Q: What does ML-r²SCAN give for the (11-22) surface of Se2AuAl3 (space group P63/mmc)?
A: The surface energy γ is 0.54 J/m^2.